Surrogate-model predictions

We ran ML-r2SCAN on I atom at an interstitial site in charge state +1 in Al2O3 (corundum) and found that its energy barrier for diffusion (excluding formation) is 1.62 eV.

When the nearest-neighbour pair of Sn on the Hf sublattice and the Na-on-Hf substitution in polar orthorhombic HfO2 is calculated with ML-predicted HSE06, the binding energy of the complex formed via Na_Hf(-3) + Sn_Hf(0) → Na_Hf–Sn_Hf(-3) is 0.2 eV.

We ran surrogate HSE06 on a nearest-neighbor pair of a Be interstitial and substitutional Be on the Al sublattice in wurtzite AlN [P63mc] and found that its binding energy at E_F = the valence band's top is 1.27 eV.

When a complex of the Si-on-Ga substitution and a single Mo atom replacing Ga at nearest-neighbour separation in wurtzite GaN [P63mc] is calculated with ML-predicted HSE06 (remark: shallow levels aren't counted), the thermodynamic charge transition level (+2/+1) from the valence band is 2.02 eV.

When sodium at an interstitial site adjacent to vanadium at an interstitial site in silicon-I is calculated with surrogate HSE (remark: shallow levels aren't counted), the (+/2+) thermodynamic transition level above the valence band edge is 0.57 eV.

We ran ML-estimated HSE06 on the I_O-V_Ge pair in tetragonal GeO2 (remark: shallow levels aren't counted) and found that its thermodynamic charge transition level (+2/+1) from the valence band is 0.94 eV.

When the nearest-neighbour configuration of Ti at a site normally held by Si and one S atom in place of a host Si atom in 3C-SiC [F-43m] is calculated with surrogate HSE06, the energy lowering upon pairing, S_Si(0) + Ti_Si(0) → S_Si–Ti_Si(0) is 0.35 eV.

We ran surrogate HSE06 on Ta_Ga + V_Ga complex, q = -1 in Ga2O3 (β-phase) and found that its energy barrier for diffusion (excluding formation) is 2.79 eV.